ML estimates for materials that may not exist (not simulated directly).

BaSHCl [P6$_3$mc, No. 186] by ML-DFT-r2SCAN → static permittivity 6.6